Estimates, from a fitted model

Table. ML-estimated lattice constant c [nm].
K₀.₂Sr₀.₈Co₂P₂ (I4/mmm, #139) 1.288
HoNi3InSi (P6/mmm) 0.511
GaCaFe (P6₃/mmc, #194) 0.875
Al2.8V2Ge0.2 (P-3m1) 0.757
Sr₂Ni₂Au₂OF₂ (I4/mmm, #139) 1.690
EuCdSn (P6̄2m, #189) 0.664
SrGaBO₃F₂ (P6₃/m, #176) 0.914
Sn₂Se₃O (P3̄m1, #164) 0.764